Estimates, from a fitted model

# ML-estimated band gap E_g [eV]
Al₀.₆₄In₀.₁₃Ga₀.₂₁₈₅Ni₀.₀₁₁₅N (space group P6₃mc), 3.9
BaLaKS3 (space group Cmcm), 3.5
Ba2 In1 K6 Te8 Y1, 2.0
Eu2 Fe1 S3, 1.3
Ag₅Cs₅.₇₅Li₀.₂₅Se₆, 1.8
Ba3Nb3PrO12, 4.0
Al₀.₁₄Cd₀.₉Sb₀.₁Te₀.₈₆, 1.4
Ag8SiO6, 1.7
Mg₃Sb₀.₈₇As₁.₁₃, 0.9
MnGa2PbS5, 2.4
Bi₂Mo₀.₈₇W₀.₁₃O₆, 2.6
SnH2 (space group Pmmm), 3.5
In1 O6 Rb1 S2, 4.8
La3 Lu1 S12 Tm4, 2.2
B5 Br1 Mg8 N10, 4.2
KTa3Se2S12, 1.6